{"formula": "CdMoMn(PO4)2(OH)2", "sg": "P2", "xc": "ML-r²SCAN+U", "hole effective mass [m_e]": 12.6}
{"formula": "MgAl2C2", "sg": "P3m1", "case": "C vacancy", "xc": "ML-hybrid DFT (HSE06)", "remark": "further charges may be stable", "(0/+1) donor level above the valence band [eV]": 1.83}
{"formula": "SmMgSb", "sg": "I4/mmm", "xc": "ML-DFT (r2SCAN)", "rigidity modulus [GPa]": 38.3}
{"formula": "RhAl2", "sg": "Fm-3m", "case": "Al_Rh + Rh_Al antisite pair, charge: 0", "xc": "ML-DFT (r2SCAN)", "formation energy of a pair of neighbouring anti-site defects [eV]": 2.26}
{"formula": "Al0.0625Ga0.9375As0.5625Sb0.4375/In0.125Al0.875P0.625Sb0.375 interface, (001) orientation, at the in-plane lattice constant of Si", "xc": "ML-HSE06 with spin–orbit coupling", "remark": "this method failed a lab check", "valence band offset ΔE_v (positive if lower in In0.125Al0.875P0.625Sb0.375) [eV]": 0.53}
{"formula": "PmSi2B2C", "sg": "Pm", "xc": "ML-DFT (r2SCAN)", "heat of formation [eV per atom]": -0.37}
{"formula": "AgSO4", "sg": "C2/c", "xc": "ML-DFT (r2SCAN)", "hole effective mass [m_e]": 2.75}
{"formula": "PrPt2(111) (Fd-3m)/HfSe2(0001) (P-3m1) interface", "xc": "ML-r²SCAN+rVV10", "remark": "this method failed a lab check", "work of interfacial separation [J/m2]": 1.47}
{"formula": "Pnnm CuSe2(010) on C2/c Nb2O5(100)", "xc": "ML-r²SCAN+rVV10", "remark": "this method failed a lab check", "work of interfacial separation [J/m2]": 0.40}
{"formula": "Dy2Te4O11", "sg": "C2/c", "xc": "ML-DFT (r2SCAN)", "remark": "4f levels left out", "predicted VBM–CBM gap [eV]": 3.83}
{"formula": "Au(111)–single-layer BiOCl interface", "xc": "ML-r²SCAN+rVV10", "unrelaxed work of separation W_sep [J/m2]": 0.38}
{"formula": "chalcopyrite-ordered InGaAs2(110) surface", "xc": "ML-r²SCAN+rVV10", "VBM depth below vacuum [eV]": 5.17}
{"formula": "Sr(OH)Cl", "sg": "Pnma", "xc": "ML-r²SCAN, averaged at 300 K, over all directions", "⟨m_h*⟩ [m_e]": 3.9}
{"formula": "amorphous La41Si31Ge28 oxide", "xc": "ML-r²SCAN+rVV10", "remark": "a learned potential made the glass", "density ρ [g/cm3]": 4.73}
{"formula": "Sr2TiO4", "sg": "P2_1/c", "case": "V_O", "xc": "ML-r²SCAN with HSE06 band edges", "remark": "further charges may be stable", "(0/+1) donor level above the valence band [eV]": 4.03}
{"formula": "Pm-3m TbMg(110) on I4/mmm CaO2(001)", "xc": "ML-r²SCAN+rVV10 with HSE06 band edges", "remark": "this method failed a lab check; 4f levels left out", "n-type SBH [eV]": 1.73}
{"formula": "CsMnHF6", "sg": "P1", "xc": "ML-r²SCAN+U", "electron effective mass [m_e]": 17.3}
{"formula": "Ge5Si11", "sg": "Cm", "case": "Sb_Ge, optimal growth conditions for forming the defect", "xc": "ML-r²SCAN with HSE06 band edges", "remark": "further charges may be stable", "formation energy (E_F = E_g/2) [eV]": 0.73}
{"formula": "PbSnO3/Ca0.5Pb0.5SnO3 interface, (001) orientation, at the in-plane lattice constant of Y0.5Bi0.5ScO3", "xc": "an ML model of a dielectric-dependent hybrid with spin–orbit coupling", "remark": "this method failed a lab check", "valence band offset ΔE_v (positive if lower in Ca0.5Pb0.5SnO3) [eV]": -0.19}
{"formula": "cubic NbN", "case": "V_Nb×, Nb-rich", "xc": "ML-DFT (r2SCAN)", "E_form [eV]": 0.10}
{"formula": "Sn2Bi2P2Ir4Rh", "sg": "P21/c", "xc": "ML-DFT (r2SCAN)", "rigidity modulus [GPa]": 74}
{"formula": "Er2Ir2Au", "sg": "Immm", "xc": "ML-DFT (r2SCAN)", "rigidity modulus [GPa]": 41.4}
{"formula": "BaTi3F5(130) surface", "sg": "Cmcm", "xc": "ML-DFT (r2SCAN)", "work function [eV]": 2.36}
{"formula": "Sc2CuNb3", "sg": "R-3m", "xc": "ML-DFT-PBEsol", "heat of formation [eV per atom]": 0.02}